Calculated results with some random noise added

compound; case; method; +4/+1 thermodynamic level below the CBM [eV]
rhombohedral LaAlO3; Si at a site normally held by Al as a nearest neighbour of N on the O sublattice; approximate HSE06; 4.18